formula  space group  theory  elastic constant (C11) [GPa]
monoclinic GaAsS₄  P2₁/c, monoclinic  ML-r2SCAN  38